TlAs3O8 (space group P-3) was studied in ML-r²SCAN, quasi-harmonic to first order, where its mean linear thermal expansion coefficient at room temperature from r2SCAN equals 11.7 ppm/K.
Sr2Ir3CuIn4 (space group Fmm2) was studied in ML-r2SCAN meta-GGA, where its estimated band gap equals 0.00 eV.
InGa2N3 (space group P6_3mc) was studied in ML-r2SCAN meta-GGA, where its bulk modulus B0 equals 174 GPa.
Within ML-r²SCAN+rVV10, LiCaInF6 (space group P-31c) is found to have a G of 30.9 GPa.
Within ML-r²SCAN+rVV10, TiSnO4 (space group I41/a) is found to have an electron effective mass m* of 1.45 mₑ.
the lanthanum fluoride selenide (10-10) [P6_3/mmc]/copper aluminum disulfide (101) [I-42d] heterojunction was studied in ML-r²SCAN+rVV10 with HSE06 band edges, where its valence band offset (film relative to the substrate) equals -0.13 eV.
Sn in the Ti matrix (T = 500 K) was studied in ML-r2SCAN meta-GGA, where its grain-boundary segregation free energy ΔG_seg equals -0.24 eV.
Ta2Ti16Mn3Au (space group P-4m2) was studied in ML-r2SCAN meta-GGA, where its G equals 46.1 GPa.